Estimated by a model fitted to DFT

estimated HSE06 run on zircon, ZrSiO4, Sr on Si's site next to interstitial C finished: energy gain upon Sr_Si(-1) + C_i(+4) → Sr_Si–C_i(+3) = 3.06 eV
surrogate DFT-HSE06 run on diamond cubic silicon in Fd-3m, Ge at a substitutional site adjacent to a vanadium interstitial defect finished: association energy (E_F at midgap, positive if bound) = 0.06 eV
ML-HSE06 run on zinc-blende InP, one Na atom in an interstitial position next to As at a site normally held by In finished: pair binding energy at total charge +2 = -0.21 eV
estimated HSE06 run on monoclinic ZrO2 in P21/c, Al_Zr-O_i pair finished: binding energy (positive if they attract) (Al_Zr(-1) + O_i(-2) → Al_Zr–O_i(-3)) = 0.05 eV
estimated HSE06 run on diamond, S_C-K_i pair finished: pair binding energy at total charge +3 = -2.25 eV
ML-HSE06 run on HfZrO4 in Pc, nearest-neighbour pair of one Mg atom in place of a host Zr atom and the Re_Hf substitutional defect, an ordered alloy finished: binding energy of the pair in charge state -3 = -0.14 eV
surrogate HSE06 run on β-Si3N4, Ti substituting for Si paired with Ta substituting for Si at nearest-neighbour distance finished: charge-neutral pair binding energy = 1.28 eV
ML-HSE06 run on HfO2 in Pca21, P substituting for O next to Ta replacing a Hf atom finished: binding energy with pair and constituents neutral = 2.96 eV